Neural-network predictions for known or invented materials (not first-principles results):

ML-r²SCANh run on Gd₂Zn₂O₅ [I4̄2d, No. 122] finished: ε_∞ = 4.1
ML-DFT-r2SCAN run on Sr₂HfO₄ [P4₂/ncm, No. 138] finished: ε_∞ = 3.8
ML-DFT-r2SCAN run on rhodium(III) oxide hydroxide [R3m, No. 160] finished: electronic dielectric permittivity ε_el (r2SCAN meta-GGA) = 7.0
ML-DFT-HSE06 run on lithium chromite [P3̄m1, No. 164] finished: ε_∞ = 4.2